## junction between In₀.₄₃₇₅Ga₀.₅₆₂₅As₀.₂₅P₀.₇₅ and In₀.₁₈₇₅Al₀.₁₈₇₅Ga₀.₆₂₅As, pseudomorphic on GaAs(001)
ML-HSE06 + SOC results
remark: this method failed a lab check
conduction-band edge of In₀.₁₈₇₅Al₀.₁₈₇₅Ga₀.₆₂₅As above that of In₀.₄₃₇₅Ga₀.₅₆₂₅As₀.₂₅P₀.₇₅: -0.1 eV